Rough figures, taken from calculations and perturbed at random.

With the approximate r2SCAN+rVV10 with HSE06 band edges functional, the conduction band offset Ec(top layer) − Ec(bottom layer) for Mo0.25W0.75Se2 on ZrSe2 works out to about 1.6 eV.
The approximate r2SCAN+rVV10 with HSE06 band edges valence band offset Ev(film) − Ev(substrate) for the Fddd RuAl₂ (101)/P2₁2₁2₁ GeF₂ (100) heterojunction is about 3.06 eV.
Checked the approximate r2SCAN [0 0 1] migration barrier for interstitial copper diffusion in Si₂N₂O (Cmc2₁, #36, orthorhombic, charge state +1) and got about 0.26 eV.
When Si on Ga's site next to a vacancy of Zn in InGaZnO4 (P2/m, an ordered alloy) (remark: the host may rearrange around Si_Ga–v_Zn(+2); a lower state of Si_Ga–v_Zn(+2) may be missing) is treated with approximate r2SCAN, the metastable double donor level (2+/+) above Ev is -0.27 eV.
Turning to the 2D heterostructure ZrSe₂/ZrS₂ (remark: this method failed a lab check: barrier for holes), the approximate r2SCAN+rVV10 with HSE06 band edges valence band offset Ev(bottom layer) − Ev(top layer) amounts to about -0.9 eV.
As for the Ge/Si₀.₅₉₃₇₅Ge₀.₄₀₆₂₅ interface on a (001) Si₀.₂₅Ge₀.₇₅ substrate, the conduction band offset Ec(second layer) − Ec(first layer) with approximate HSE06 + spin-orbit coupling comes out at about -0.6 eV.
System: the 2D heterostructure PtSeTe/Mo₀.₅W₀.₅S₂ (remark: this method failed a lab check: barrier for holes); functional: approximate r2SCAN+rVV10 with HSE06 band edges; valence band offset Ev(bottom layer) − Ev(top layer): -0.8 eV.
The short answer is that the approximate r2SCAN energy difference ΔE (Si site in the bulk-like region of Si₀.₅Ge₀.₅ minus main interfacial site) for the Si₀.₅Ge₀.₅/Si(001) heterostructure with an interfacial Ge or Si atom replaced by Te (sheet concentration of 1.69×10¹⁴ atoms/cm²) (remark: the alloy is an ordered stand-in) is 0.08 eV.
The value we adopt for the approximate HSE06 double acceptor level (-/2-) above Ev of Se on P's site next to a vacancy of In in zinc-blende InP (F-43m) (remark: Se_P–v_In can rearrange into a lower defect) is about 0.43 eV.
Within the approximate HSE06 approximation, the energy change on moving the impurity from the interior of GaN to the interior of In₀.₂₅Ga₀.₇₅N for boron substituted for gallium or indium at the interface between In₀.₂₅Ga₀.₇₅N and the GaN(0001) substrate (sheet concentration of 2.85×10¹⁴ atoms/cm²) takes the value -0.60 eV.
According to approximate HSE06, the energy relative to the main interface site (In site, third atomic layer of InP) for boron substituted for gallium or indium at the interface between In₀.₅Ga₀.₅As and the InP(001) substrate (sheet concentration of 1.43×10¹⁴ atoms/cm²) equals about 0.0 eV.
What does approximate r2SCAN give for the E_seg at the most stable site of the Pd host with Sc solute at T = 900 K? about -0.2 eV.
